Estimates, from a fitted model

Columns: ML-estimated fundamental gap [eV]; ML-estimated ΔH_f [eV/atom]
Bi1.66Y0.34Te2S is 0.32 -0.46
BaNa2V4O12 is 2.75 -2.5
Zn0.77Cu0.23O (space group P63mc, no. 186) is 2.67 -1.6
Cu2CoSO6 is 2.54 -1.2
Cs2AgBi0.14Sb0.86Br6 is 2.14 -1.2
GdNdBaCs2Cl10 is 5.71 -2.6
ZrZnS3 is 2.08 -1.5
PbTlBr3 is 2.84 -1.0
Sr2YTaS6 is 1.74 -2.0
Cd0.95Zn0.05Se is 1.76 -0.73
Na2Zn0.85Ba0.15Sn2S6 is 2.82 -0.9
CuIn3Na2Se6 is 1.66 -0.79
Be0.94Cu0.06O is 4.46 -2.9
SbAg3Se3 is 1.61 -0.18
La3Si3Ag3Sn2Se16 is 1.82 -1.0
AgBi0.75As0.25P2Se6 is 1.46 -0.21